Approximate values from a learned model for known or invented materials (not first-principles results):

At the ML-r2SCAN+rVV10 level, Cr(OH)2 (2L) (remark: this method failed a lab check) shows a separation energy per unit area of 0.701 J/m2.